Machine-learning estimates for known or invented materials (not simulated directly).

formula & symmetry & case & theory & remark & result \\
\hline
junction between AlAs$_{0.125}$Sb$_{0.875}$ and MgS on InAs(001) & - & - & ML-HSE06 + spin-orbit coupling & this method failed a lab check & hole barrier from AlAs$_{0.125}$Sb$_{0.875}$ into MgS 2.34 eV \\
Mg$_{2}$Al$_{2}$Si$_{4}$O$_{13}$ & P-1 & - & ML-r2SCAN+rVV10 & - & formation enthalpy -3.14 eV per atom \\
Zr$_{11}$Al$_{7}$ & Fm-3m & - & ML-r2SCAN & - & shear modulus μ 59 GPa \\
K$_{2}$PaUS$_{6}$ & P4/mmm & - & ML-r2SCAN+rVV10 & - & estimated electronic band gap 0.84 eV \\
Mg4ZnCdS6 & Cmc21 & temperature: 300 & ML-r2SCAN+rVV10 & - & direction-averaged phonon thermal conductivity of the isotopically pure crystal at 300 K from the Boltzmann transport equation with r2SCAN 8.9 W/(m·K) \\
amorphous CaO-WO$_{3}$ (molar ratio 60:40) & - & - & ML-r2SCAN+rVV10 & a learned potential made the glass & Young's modulus (Y) 52.6 GPa \\
C$_{8}$H$_{6}$Br$_{2}$Cu$_{2}$N$_{4}$ & P2$_{1}$/c & - & ML-r2SCAN+rVV10 & - & effective mass (holes) 8.6 m_0 \\
Hg1 Se4 Si1 Sr1 & Pnma, no. 62 & selenium-on-mercury antisite defect (SeHg), in the growth that favours it most & ML-r2SCAN+rVV10 with HSE06 band edges & further charges may be stable & defect formation enthalpy with the Fermi energy at midgap 0.98 eV \\